Surrogate-model predictions.

When rhombohedral MgThN2 (space group R-3m) is calculated with ML-DFT-r2SCAN, the estimated band gap is 1.92 eV.